Estimated by a model fitted to DFT

compound	theory	remark	ideal work of separation [J m⁻²]
TiSi2(001) (Cmcm) on top of MgSiAs2(110)	ML-r2SCAN+rVV10	this method failed a lab check: work of separation	1.25
Li(110) on top of TiPtGe(110)	ML-r2SCAN+rVV10	this method failed a lab check: work of separation	2.28
ZrSi2(021) on top of ErMg(110)	ML-r2SCAN+rVV10	-	2.8
P63/mmc Re(0001) on I4/mcm Ni2B(101)	ML-r2SCAN+rVV10	-	5.15
orthorhombic perovskite BaTiO3(100) on top of cubic GeTe(100)	ML-r2SCAN+rVV10	-	0.91
NiSi(001) on top of Ti6Ge5(010)	ML-r2SCAN+rVV10	-	3.07
Ti(0001) on top of TlI(010)	ML-r2SCAN+rVV10	this method failed a lab check: work of separation	1.39
Tc(10-10) on top of ThTe(110)	ML-r2SCAN+rVV10	-	2.91
Hf3Si2(110) on top of In(110)	ML-r2SCAN+rVV10	-	2.63
TaTe4(110) on top of Pt6Si5(001)	ML-r2SCAN+rVV10	-	1.07
TaC(110) (rock salt structure)/CoAl(110) interface	ML-r2SCAN+rVV10	this method has passed no lab check, and failed one on pairs that react	4.15
MgPd(100) on top of MoB2(10-14)	ML-r2SCAN+rVV10	-	3.11
I4/mcm Zr2Si(001) on P4/ncc Sr3SiO5(101)	ML-r2SCAN+rVV10	this method failed a lab check: work of separation	1.78
LaYO3(001) on top of t-ZrO2(100)	ML-r2SCAN+rVV10	-	1.82
Mg(0001) on top of A15 W(111)	ML-r2SCAN+rVV10	-	3.08
PtAl(110) on top of GaAs(110)	ML-r2SCAN+rVV10	this method failed a lab check: work of separation	1.76
Pd13Te3(111) on top of Er(0001)	ML-r2SCAN+rVV10	-	4.34
VIr3(111) on top of CaMg2Bi2(0001)	ML-r2SCAN+rVV10	this method failed a lab check: work of separation	2.08
Pmmn Cu3Al(100) on Fm-3m HfB12(111)	ML-r2SCAN+rVV10	-	4.08
Ir3Ge7(110) on top of Rb2Te(110)	ML-r2SCAN+rVV10	this method failed a lab check: work of separation	0.78
Ge(110) on top of LaScO3(100)	ML-r2SCAN+rVV10	-	1.39
V3B2(100) on top of Pd4S(110)	ML-r2SCAN+rVV10	-	4.55
ScSi(111) on top of MoB2(10-11)	ML-r2SCAN+rVV10	-	3.16
CaCN2(01-12) on top of KH(100)	ML-r2SCAN+rVV10	-	0.3
Mo(110) on top of Fe2B(001)	ML-r2SCAN+rVV10	-	5.35
Ge2As2Te5(0001) on top of GaS(0001)	ML-r2SCAN+rVV10	-	0.22
Mo(110) on top of GeS(100)	ML-r2SCAN+rVV10	this method failed a lab check: work of separation	2.06
FeNi(100) on top of YPO4(100)	ML-r2SCAN+rVV10	this method failed a lab check: work of separation	0.93
GdTaO4(010) on top of YF3(101)	ML-r2SCAN+rVV10	-	0.89
R3m InSe(0001) on Ibam Ba2ZnSb2(110)	ML-r2SCAN+rVV10	-	0.33
ZrSi(001) on top of Ta5Si3(101)	ML-r2SCAN+rVV10	-	4.45
Cr(100) on top of ZnTe(110)	ML-r2SCAN+rVV10	this method failed a lab check: work of separation	1.31